Estimates, from a fitted model

# ML-estimated melting temperature [K]; ML-estimated linear coefficient of thermal expansion [×10⁻⁶ K⁻¹]; ML-estimated atomic volume [Å³]; ML-estimated characteristic Debye temperature [K]
Rh3O4: 1657, 6.6, 10.6, 462
Bi2SeS2: 988, 14.4, 26, 191
Hg4Te3S: 936, 6.3, 31, 138
MnSb2: 991, 17.1, 23, 246
Sc57Ni13: 1261, 12.6, 21, 301
K3VSe4: 978, 32.1, 31, 159
IIn2KTe3: 888, 24.5, 38, 129
Rb3La3Sb2Br18: 742, 33.1, 35, 131
ClF4: 160, 43.1, 15.4, 179
Ce2Ni17: 1546, 12.0, 12.7, 370
Lu2B: 1715, 9.0, 20, 249
SiAg2PbWS7: 1014, 13.5, 22, 192
GaSi: 711, 10.3, 19.1, 387
CrLi(AsSe3)2 (No. 13): 840, 17.4, 23, 202
Se2Ge5: 767, 13.5, 23, 245
CoBr3: 503, 27.8, 26, 147
Cs6La2Pb3Br18: 941, 30.4, 40, 122
HoS0.99O0.01: 2554, 12.7, 20, 264
V5B4: 2733, 7.3, 9.7, 900
Eu2NBr: 1543, 18.4, 24, 229
Hf5Sn3Se: 2159, 10.0, 21, 255
AgAl2: 936, 18.9, 16.9, 317
RbS4: 522, 34.3, 28, 169
KY3Sn2F18: 1078, 14.3, 15.9, 295
Ta5Sb3 (No. 140): 1992, 8.8, 19.6, 236
PdMo2: 1993, 8.1, 15.2, 377